## PtFe$_{7}$ (Fm-3m)
ML-DFT (r2SCAN) results
phonon-limited resistivity at 300 K: 8 μΩ cm

## Ca$_{2}$Rh$_{3}$Sb$_{3}$ (Immm), (001) face
ML-BEEF-vdW, on RPBE's structures results
adsorption energy of CO by BEEF-vdW: -1.0 eV

## ZnSe/Si$_{1-x}$Ge$_{x}$ (x = 0.8125), (001) orientation, at the in-plane lattice constant of Si$_{0.5}$Ge$_{0.5}$
ML-HSE06+SOC results
remark: this method failed a lab check
hole barrier from the first layer into the second: -1.3 eV

## a-La$_{0.44}$Mg$_{0.37}$Ge$_{0.19}$O$_{1.41}$
an ML model of a learned potential results
density: 4.9 g/cm³

## ZrNbInBi (P-6m2), (20-21) face
ML-DFT (r2SCAN) results
surface energy: 1.1 J/m2

## NiW$_{2}$O$_{7}$ (P2$_{1}$)
ML-r2SCAN+U and HSE06 results
static permittivity: 20

## a-Nb$_{0.56}$Zr$_{0.44}$O$_{2.28}$
ML-r2SCAN+rVV10 results
remark: a learned potential made the glass
formation energy: -3.2 eV/atom

## HoNiAs (F-43m)
ML-DFT (r2SCAN) results
static permittivity: 21

## ZnTiO$_{3}$ (R3c), (11-20) face, from the bulk band edges
ML-hybrid DFT (HSE06) results
ionization energy: 8.0 eV

## Ba(OH)I·4H$_{2}$O (P-1), Ce incorporated on the H sublattice, in the growth that favours it most
ML-r2SCAN with HSE06 band edges results
remark: further charges may be stable
formation energy with Fermi level in mid gap: 3.6 eV

## P6$_{3}$/mmc La(0001)/F-43m YNiSb(110), fit 2
ML-r2SCAN+rVV10 results
remark: this method failed a lab check
work of separation: 1.9 J/m²

## ScCo2Al10 (Cmcm), (041) surface
ML-DFT (r2SCAN) results
surface energy: 1.4 J/m2

## GdHO (F-43m)
ML-DFT (r2SCAN) results
electronic permittivity by r2SCAN: 4.6

## La$_{2}$C$_{2}$O$_{7}$ (P2$_{1}$/c), La hopping between interstitial positions, ion charge: 3, path: the easiest
ML-HSE06 on a learned potential's paths results
migration barrier: 1.8 eV

## La2Tb4Mo2Pb2O (P4/nmm)
ML-DFT (r2SCAN) results
remark: 4f levels left out
predicted band gap: 0.0 eV

## amorphous Si42As58
ML-DFT (r2SCAN) results
remark: a learned potential made the glass
static dielectric constant: 12

## La3BiN (Pm-3m), (310) surface
an ML model of the study of adsorption in HSE06+D4 (starting from r2SCAN's structures) results
adsorption energy of H by HSE06+D4: -1.0 eV

## BaSr$_{2}$As$_{6}$Ru$_{6}$ (I4/mmm)
ML-DFT (r2SCAN) results
predicted band gap: 0.0 eV

## a-TaYCaO$_{x}$N$_{y}$ (Ta:Y:Ca = 73:24:3, O:N = 42:58)
ML-DFT (r2SCAN) results
remark: a learned potential made the glass
static dielectric constant: 25

## LaCoSi (P4/nmm)
ML-DFT (r2SCAN) results
plasma frequency: 2.4 eV

## amorphous SiO$_{2}$/HfO$_{2}$ with a mixed-oxide dipole layer (75% Lu, 25% Al)
ML-DFT (r2SCAN) results
remark: a learned potential made the glass; this method failed a lab check; the HfO2 is largely crystalline
threshold shift: -0.18 V

## Fr$_{2}$NbF$_{6}$ (C2/m)
ML-DFT (r2SCAN) results
hole mass: 41 m_e

## TaMo4C (I4/mmm)
ML-DFT (r2SCAN) results
energy of formation: -0.1 eV/atom

## CaNb2O6 (Fm-3m)
ML-hybrid DFT (HSE06) results
predicted band gap: 2.7 eV